{"formula": "Tl(0001) on OsO2(110) (rutile structure)", "xc": "ML-r2SCAN+rVV10", "remark": "this method failed a lab check", "min(W_sep, 2γ_metal) [J/m^2]": 0.94}